Values estimated by a neural network for real and hypothetical materials (not simulated directly).

| Formula | Space group | System | Theory | Remark | Result |
|---|---|---|---|---|---|
| Sc2Se3 (scandium(III) selenide) | Fddd, #70 | F_{Se} defect, under the most favorable growth conditions for the defect | ML-r²SCAN with HSE06 band edges | further charges may be stable | formation energy with Fermi level in mid gap 0.49 eV |
| Ag2CdGeS4 | Pna2_1, #33 | As_{Ge} defect | an ML model of the study of a defect (r²SCAN, against HSE06's band edges) | further charges may be stable | defect's formation energy in mid-gap, under the growth that favours it 0.65 eV |